Values estimated by a neural network.

With ML-HSE06 + spin-orbit coupling, we obtain for the In0.1875Al0.0625Ga0.75As/Al0.625Ga0.375As0.75P0.25 heterojunction, pseudomorphic on GaAs(001) (remark: this method failed a lab check) a valence-band offset (first layer minus the second layer) of 0.5 eV. Calculations on AgCo4InS8 [F-43m, no. 216] with ML-r2SCAN yield a B_0 of 110 GPa. With ML-r2SCAN+rVV10, we obtain for LiAl5O8 [Pm, no. 6] an average electron effective mass of 0.5 m_0. With ML-HSE06 + spin-orbit coupling, we obtain for In0.875Al0.125As0.1875P0.8125/AlAs0.0625Sb0.9375 on InAs(001) (remark: this method failed a lab check) a conduction-band offset (second layer minus the first layer) of 0.9 eV. With ML-r2SCAN, we obtain for MgBeCu30 [Im-3m] a predicted band gap E_g of 0.0 eV. With ML-r2SCAN, we obtain for Ba8Ac3Cu4BO16 [Pm] a predicted band gap E_g of 2.0 eV. With ML-r2SCAN+rVV10, we obtain for the (11-20) face of Cu2Zn13Te14 [R3m, no. 160] an E_vac − E_VBM of 5.1 eV. With ML-r2SCAN with HSE06 band edges, we obtain for a Ca-for-Cs substitution in Cs8SnO6 [R-3, no. 148] (under the most favorable growth conditions for the defect) (remark: further charges may be stable) a ΔH_f (E_F = E_VBM + E_g/2) of 0.6 eV. Calculations on Ca and Zr on each other's sites in Ca4Zr3O12 [Ibam] (charge: 0) with ML-r2SCAN yield an antisite pair formation energy (nearby sites) of 0.9 eV. Calculations on CaIn2SnS6 [C2, no. 5] with ML-r2SCAN (remark: without LO-TO splitting) yield a top zone-centre optical mode of 331 1/cm. With ML-r2SCAN+rVV10 with HSE06 band edges, we obtain for the SrMoO4(112)/W(110) interface a Schottky barrier height for electrons of 0.8 eV. With ML-r2SCAN, we obtain for KY(SiO3)2 [P-3m1, no. 164] an average electron effective mass of 0.5 m_0. Calculations on CaBi4Te6Pb2Se3 [P3m1, no. 156] with ML-HSE06 with spin-orbit coupling where it matters, averaged at 300 K, over all directions yield an average hole effective mass (HSE06) of 0.29 m_0. With ML-r2SCAN, we obtain for TcNb on amorphous Al2O3 (remark: a learned potential made the glass) an unrelaxed W_sep of 2.6 J m⁻². Calculations on the (101) surface of Mg4TeSi [P4/mcc] with ML-r2SCAN yield a work function φ of 3.3 eV. Calculations on Sc4SiSe2 [Cmcm, no. 63] with ML-HSE06 yield a predicted band gap E_g of 0.0 eV. Calculations on a Te-for-As substitution in ScAsS3 [Pnma, no. 62] (under the most favorable growth conditions for the defect) with ML-r2SCAN+rVV10 with HSE06 band edges (remark: further charges may be stable) yield a ΔH_f (E_F = E_VBM + E_g/2) of 0.5 eV. Calculations on a pair of H_N and N_H antisite defects in CaC2O4N4H6 [P2_1/c, no. 14] (charge: 0) with ML-r2SCAN yield an antisite pair formation energy (nearby sites) of 1.4 eV. With ML-r2SCAN, we obtain for the (001) face of copper(I) sulfate [P-1, no. 2] (from the bulk band edges) an E_vac − E_VBM of 5.4 eV. With ML-r2SCAN with HSE06 band edges, we obtain for ZrAl3 on 4H-SiC(000-1) (remark: this method failed a lab check) a Schottky barrier height for electrons of 2.3 eV. Calculations on Ca2Ga2O2Se3 [P-3m1, no. 164] with ML-PBE0 yield a predicted band gap E_g of 2.5 eV. With ML-r2SCAN, we obtain for the (101) face of Ag2ZnP2S7 [P4_2/mnm, no. 136] (from the bulk band edges) an E_vac − E_VBM of 6.0 eV. With ML-r2SCAN with HSE06's shift, we obtain for melt-quenched amorphous Nb22.3Ta6.3O71.4 (remark: a learned potential made the glass; this method failed a lab check) a predicted Tauc-plot optical bandgap of 4.2 eV. Calculations on the Al(111)–monolayer PtS2 interface with ML-r2SCAN+rVV10 yield an unrelaxed work of adhesion of 0.8 J m⁻².